However they are worded, all statements below give machine-learned estimates of the named method's results, not calculations or measurements. Some random noise has been added.

The relaxed separation energy per unit area for gold (111) on Ti-terminated aluminium diboride-type titanium diboride (0001) with 9.0e14 Mg atoms per square centimetre trapped beneath the film (remark: not checked against measurements), according to ML-DFT-r2SCAN, is 3.10 J m-2.
This section concerns a manganese–sulfur defect pair (Mn_i–S_O) in theta-Al2O3, whose binding energy for neutral pair from neutral constituents (energy cost of separating the pair) in ML-DFT-HSE06 is 0.4 eV.
The table lists the ML-DFT-HSE06 Eb for neutral defects (energy cost of separating the pair) for Ti in an interstitial position adjacent to interstitial N in beta-trisilicon tetranitride as 5.12 eV.
Result for a Ti self-interstitial neighboring Nb replacing Ti in rutile TiO₂, ML-DFT-HSE06 level, binding energy (positive if they attract) (between neutral defects): about -0.35 eV.
System: a Br–Pd defect pair (BrSi–PdGe) in zinc-blende Si0.5Ge0.5 (F-43m, alloy with ordered site occupancy); functional: ML-DFT-HSE06; E_bind for neutral pair from neutral constituents (isolated defects minus complex): about 2.17 eV.
In the case of a chromium–titanium defect pair (Crᵢ–Tiᵢ) in α-quartz germanium dioxide (P3₁21, No. 152), the binding energy Eb for neutral defects (positive = bound) from ML-DFT-HSE06 is 0.15 eV.
The segregation energy (minimum dopant energy over interface sites minus its energy within the semiconductor) obtained with ML-DFT-r2SCAN for one Zn atom in place of a host Si atom at the interface that silicon (001) forms with a-Ta0.9Nb0.1O2.5 (remark: an idealized interface; a learned potential made the glass) is about 0.02 eV.
The entry for the Al_Si substitutional defect at the Ti3Pt5 (relaxed from COD 1522192)/silicon (111) interface (remark: an idealized interface) records the ML-DFT-r2SCAN segregation energy (minimum dopant energy over interface sites minus its energy within the semiconductor) as -1.3 eV.
If ML-DFT-r2SCAN is used for a single Li interstitial placed at the CaGe (CrB type)-on-silicon (110) interface (remark: an idealized interface), the resulting energy of segregation (dopant at the optimal interface site minus dopant in the semiconductor) is -0.6 eV.
When the niobium digermanide/silicon (111) interface with an extra F atom between lattice sites (remark: an idealized interface) is treated with ML-DFT-r2SCAN, the segregation energy (negative when the best interface site is more stable than a site inside the semiconductor) is about -1.7 eV.
